Machine-learning estimates, not calculations

crystal & theory & remark & interfacial work of separation [J/m²] \\
\hline
hexagonal ZnS (0001)B on trigonal HfS$_{2}$ (0001) & surrogate r2SCAN+rVV10 & - & 0.18 \\
cubic Co$_{2}$MnSi (110) on hexagonal NbAu$_{2}$ (10$\bar{1}$0) & surrogate r2SCAN+rVV10 & - & 4.03 \\
cubic FeNi$_{3}$ (100) on tetragonal CuInS$_{2}$ (103) & surrogate r2SCAN+rVV10 & this method failed a lab check: work of separation & 2.68 \\
hexagonal Ta$_{2}$AlC (0001) on perovskite Ti$_{3}$AlC (111) & surrogate r2SCAN+rVV10 & - & 6.34 \\
antiperovskite Na$_{3}$OCl (110) on rhombohedral B$_{6}$P (10$\bar{1}$1) & surrogate r2SCAN+rVV10 & - & 1.64 \\
rhombohedral KLuS$_{2}$ (10$\bar{1}$4) on rhombohedral NaInSe$_{2}$ (10$\bar{1}$4) & surrogate r2SCAN+rVV10 & - & 0.89 \\
tetragonal CuInS$_{2}$ (101) on rhombohedral SrCN$_{2}$ (11$\bar{2}$0) & surrogate r2SCAN+rVV10 & - & 1.21 \\
hexagonal Ti (0001) on orthorhombic PtGe (101) & surrogate r2SCAN+rVV10 & - & 4.22 \\